Formula, Functional, Remark, n-SBH [eV]
ML GeS on a Ru(0001) electrode, ML-r2SCAN+rVV10 with HSE06 band edges, this method failed a lab check, 0.87